| Compound | Symmetry | Method | Shear modulus [GPa] |
|---|---|---|---|
| Cr2MoWO12 | C2/c, no. 15 | ML-r2SCAN+U+rVV10 | 24.5 |